Estimated by a model fitted to DFT

* wurtzite GaN, copper in place of one gallium atom next to phosphorus on the nitrogen site: estimated HSE06 fixed-charge binding energy for Cu_Ga(0) + P_N(+1) + 3 h⁺ → Cu_Ga–P_N(+4) 2.59 eV